Compound, Functional, Remark, ρ [g/cm^3]
amorphous HfO₂-B₂O₃-P₂O₅ (molar ratio 90.1:5.5:4.4), ML-r2SCAN+rVV10, a learned potential made the glass, 8.23